Estimates, from a fitted model

Columns: ML-estimated band gap [electron volts]; ML-estimated bulk modulus [GPa]; ML-estimated average atomic volume [Å³ per atom]; ML-estimated thermal conductivity [W/(m K)]
I4$_{1}$/amd LaV$_{2}$GaO$_{8}$: 3.01 110 13.33 3.68
Zn$_{0.48}$Hg$_{0.52}$Se: 0.77 56 25.5 1.16
MgCu$_{2}$SnSe$_{4}$: 1.18 56 23.8 2.66
CuPbO$_{3}$: 1.58 54 13.09 3.78
CsLaTiO4: 4.39 68 16.66 1.33
Cu$_{2}$AgAsS$_{4}$: 1.48 71 19.60 1.01
TbCr$_{2}$O$_{5}$: 1.95 177 11.17 4.31
Gd$_{4}$Si(SO)$_{4}$: 2.96 105 17.20 1.74
Co$_{0.3}$Mg$_{1.7}$SiO$_{4}$: 4.75 141 10.39 4.19
Pb0.5Sn0.5Se: 0.23 48.2 27.7 0.95
ErPd0.95Cu0.05Bi intermetallic: 0.15 95 23.7 1.99
SmCu3(SH)6La3: 2.00 67 15.93 1.40
P$_{2}$CeTe$_{7}$: 0.75 22.0 32.4 0.85
copper(II) tantalate (CuTa$_{2}$O$_{6}$): 2.59 197 11.36 4.89
Na$_{4}$W$_{2}$Br$_{10}$O: 1.29 17.1 28.1 0.71
La$_{4}$AlSbSe$_{9}$: 1.64 51 26.8 0.59